Estimates for ideal, clean interfaces

Within ML-predicted r2SCAN+rVV10, body-centered cubic Ra(100) grown on cubic Laves phase YRh2(110) is found to have a work of separation of 1.81 J/m².